BaSrGeO₄ (space group P2₁/m), (10-1) face by ML-r²SCAN+rVV10 => surface energy 0.7 J/m²
MnAgBi₆ (space group C2/m) by ML-r²SCAN+rVV10 => predicted band gap 0.0 eV